Estimates for ideal, clean interfaces

With ML-r²SCAN+rVV10, we obtain for a film of Ce(001) on Re-terminated ReB2(0001) (remark: this method has passed no lab check, and failed one on pairs that react) a reversible work per unit area to separate the interface into two free surfaces of 3.79 J/m2.
With ML-r²SCAN+rVV10, we obtain for P63/mmc Re(0001) on Pnma IrSi(011) a work per unit area to separate the interface into two free surfaces of 3.94 J/m2.